Surrogate-model predictions

Calculations on tetragonal V8N (110) on hexagonal AgCoO2 (10-10) with ML-estimated r²SCAN+rVV10 (remark: this method failed a lab check: work of separation) yield a work of separation per unit area of 4.13 J/m^2.
With ML-estimated r²SCAN+rVV10, we obtain for Fm-3m HfC(100) on Fm-3m ScAs(100) a work of separation per unit area of 1.06 J/m^2.
Calculations on cubic Ir (100) on cubic LuMg (111) with ML-estimated r²SCAN+rVV10 yield a work of separation per unit area of 4.87 J/m^2.
Calculations on hexagonal WS2 (0001) on hexagonal CdS (0001)B with ML-estimated r²SCAN+rVV10 yield a work of separation per unit area of 0.35 J/m^2.
With ML-estimated r²SCAN+rVV10, we obtain for C2/m TaTe2(20-1) on I4/mmm In(001) a work of separation per unit area of 0.61 J/m^2.
Calculations on c-BN (110) on rhombohedral KHoS2 (0001) with ML-estimated r²SCAN+rVV10 yield a work of separation per unit area of 0.34 J/m^2.
With ML-estimated r²SCAN+rVV10, we obtain for hexagonal Zr5Al3C (0001) on tetragonal FePt (100) a work of separation per unit area of 4.15 J/m^2.
Calculations on tetragonal Hf5Te4 (110) on cubic HfB12 (100) with ML-estimated r²SCAN+rVV10 yield a work of separation per unit area of 1.97 J/m^2.
With ML-estimated r²SCAN+rVV10, we obtain for orthorhombic Nb5B6 (010) on orthorhombic LiC (101) (remark: this method failed a lab check: work of separation) a work of separation per unit area of 2.48 J/m^2.
Calculations on C40 TaGe2 (10-11) on orthorhombic Mo2C (010) with ML-estimated r²SCAN+rVV10 yield a work of separation per unit area of 3.7 J/m^2.
With ML-estimated r²SCAN+rVV10, we obtain for bcc Mo (110) on tetragonal SnO2 (100) (remark: this method failed a lab check: work of separation) a work of separation per unit area of 3.44 J/m^2.
Calculations on tetragonal Ta2Ni (101) on tetragonal W5Si3 (100) with ML-estimated r²SCAN+rVV10 yield a work of separation per unit area of 4.44 J/m^2.